Estimates for ideal, clean interfaces

estimated r2SCAN+rVV10 predicts that Pnma NiSi(001) on P63/mmc CaIn2P2(0001) (remark: this method failed a lab check: work of separation) has a work of separation of 1.96 J/m².
estimated r2SCAN+rVV10 gives Rh2O3 (001) (Pbcn) deposited on Xe (110) (Fm-3m) a work of separation of 0.32 J/m².
estimated r2SCAN+rVV10 predicts that Pm-3m ScPt(111) on I4/mmm OsAl2(101) (remark: this method failed a lab check: work of separation) has a work of separation of 3.58 J/m².
estimated r2SCAN+rVV10 predicts that TaP (103) (I4_1md) deposited on Ta2GaC (0001) (P6_3/mmc) has a work of separation of 4.24 J/m².
estimated r2SCAN+rVV10 gives BaO (100) (Fm-3m) deposited on GaP (111)B (F-43m) a work of separation of 1.24 J/m².
estimated r2SCAN+rVV10 gives FePd (101) (P4/mmm) deposited on In (101) (I4/mmm) a work of separation of 2.37 J/m².
estimated r2SCAN+rVV10 gives Re (0001) in contact with WB (110) (remark: this method has passed no lab check, and failed one on pairs that react) a work of separation of 4.53 J/m².
estimated r2SCAN+rVV10 gives ZnS (110) (F-43m) deposited on KI (100) (Fm-3m) a work of separation of 0.24 J/m².
estimated r2SCAN+rVV10 gives Nb (110) in contact with MoC (10−10) (remark: this method has passed no lab check, and failed one on pairs that react) a work of separation of 5.99 J/m².
estimated r2SCAN+rVV10 gives LuS (100) (Fm-3m) deposited on KErS2 (10-11) (R-3m) (remark: this method failed a lab check: work of separation) a work of separation of 0.8 J/m².
estimated r2SCAN+rVV10 predicts that TiIr3 (100) (Pm-3m) deposited on RbI (100) (Fm-3m) (remark: this method failed a lab check: work of separation) has a work of separation of 0.72 J/m².
estimated r2SCAN+rVV10 predicts that YB6 (110) (Pm-3m) deposited on BaNb7O9 (001) (P4/mmm) has a work of separation of 1.59 J/m².